ML estimates:

crystal, space group, functional, remark, predicted band-gap energy [eV]
WPS4, P1, ML-HSE06+D3, -, 2.18
RaB2F8, C2/m, ML-GW (G₀W₀@r2SCAN), -, 11.26
Ag4Nb2NaFrPo4Se4, R3m, ML-HSE06, -, 1.41
Hg3(PO4)Cl, P213, ML-HSE06, -, 3.54
TiFeCo3O8, R-3m, ML-HSE06, -, 2.77
In4Mg3Sb4, P4_2/mmc, ML-HSE06, -, 0.00
LaY3Ge2Mo2O16, I-4, ML-DD-RSH-CAM with spin-orbit coupling, -, 5.60
BaCl2·2H2O, P2_1/c, ML-GW (G₀W₀@r2SCAN), -, 8.53
PuPdBa2O6, Fm-3m, ML-HSE06, -, 1.48
OsRuTa2Sb2, P-4m2, ML-HSE06, -, 1.18
double perovskite BiNdSr2O6, -, ML-HSE06+D3, 4f levels left out, 3.63
NH4Ag2F5·NH3, Cc, ML-HSE06, -, 3.62
TiMgN2, I4_1/amd, ML-HSE06, -, 0.76
Zn4Ba9K2O14, C2/m, ML-GW (G₀W₀@r2SCAN), -, 4.25
CaTi3Co5O13, Imm2, ML-HSE06, -, 2.22
OsCrTlO6, F-43m, ML-HSE06, -, 0.03